LaMoS₃ (lanthanum molybdenum sulfide) (Pnma, no. 62) by ML-r2SCAN and r2SCAN+rVV10 => static dielectric constant κ 20.4
Al4Ga8C6Se3S3 (R-3c) by ML-r²SCAN => static dielectric constant κ 10.0
Na₂GeTeO₆ (P3̄1c, no. 163) by ML-r²SCAN => static dielectric constant κ 7.5
CsInTe₂ (cesium indium telluride) (I4/mcm, no. 140) by ML-r2SCAN+rVV10 => static dielectric constant κ 9.3
Ti₂Nb₂O₉ (titanium niobium oxide) (P4̄3m, no. 215) by ML-HSE06 => static dielectric constant κ 34.7
K2HgTeSe (P-31m) by ML-r²SCAN => static dielectric constant κ 7.4
Mg4Te3S (Pm-3m) by ML-r²SCAN => static dielectric constant κ 28.6
AgC₃N₄H₂ (Pna2₁, no. 33) by ML-r²SCAN => static dielectric constant κ 5.16
Bi(TcS3)F (P21/m) by ML-HSE06 => static dielectric constant κ 30.2
RuGeAs₃O₁₁ (R3̄c, no. 167) by ML-r2SCAN and HSE06 => static dielectric constant κ 7.0
V₃PrLa₃SbO₁₆ (P1, no. 1) by ML-HSEsol => static dielectric constant κ 14.5
Au₃Rb₂CsSe₆O₂₄ (P2₁/m, no. 11) by ML-r²SCAN => static dielectric constant κ 5.97